Estimated by a model fitted to DFT

Calculations on a complex of Li at a Ga site and Sc replacing a Ga atom in monoclinic Ga2O3 with surrogate HSE06 yield a pair binding energy at total charge -1 of 0.14 eV. With surrogate HSE06, we obtain for In substituting for Cu and the V_Cu defect on neighbouring sites in cuprite (Cu2O) a binding energy in the neutral charge state of 1.76 eV. With ML-estimated HSE06, we obtain for Ag on Hf's site next to interstitial N in monoclinic HfO2 in P21/c a complex binding energy for total charge -6 of -1.1 eV. Calculations on the O_Si substitutional defect with Al on the Si sublattice as its nearest neighbour in SiGe, ordered as zinc blende (the real alloy is random) with surrogate HSE06 yield a binding energy when E_F lies at the conduction band's bottom of 0.19 eV. Calculations on interstitial As [+1] in MgO (rock-salt) with ML-r2SCAN yield an activation energy for migration of 0.76 eV. With ML-predicted HSE06, we obtain for the Ga-on-In substitution and the In vacancy side by side in bixbyite In2O3 a binding energy evaluated at the conduction band's bottom of 0.13 eV. With ML-estimated r2SCAN, we obtain for mobile interstitial Bi in charge state +1 in SiC in F-43m (3C) a diffusion barrier of 2.21 eV. With surrogate HSE06, we obtain for substitutional Co on the Ge site and the P-on-Ge substitution side by side in germanium a binding energy (positive if they attract) (Co_Ge(-1) + P_Ge(+1) → Co_Ge–P_Ge(0)) of 0.65 eV. With ML-predicted HSE06, we obtain for Ag on the In sublattice and one Zn atom in place of a host Ga atom on neighbouring sites in InGaZnO4 in P2/m (an ordered alloy) (remark: shallow levels aren't counted) a transition level above valence band (+1/0) of 0.3 eV. With estimated HSE06, we obtain for the Ga_Ti-Te_O pair in rutile TiO2 a E_B (neutral) of 1.4 eV. With estimated HSE06, we obtain for Nb in place of one Al atom beside Cl at an As site in zinc-blende AlAs in F-43m (remark: shallow levels aren't counted) a transition level above valence band (+3/+2) of 0.06 eV. Calculations on the P-on-Si substitution paired with the Pd-on-Si substitution at nearest-neighbour distance in diamond cubic Si in Fd-3m with ML-predicted HSE06 yield an energy gain upon P_Si(+1) + Pd_Si(-1) → P_Si–Pd_Si(0) of 0.85 eV.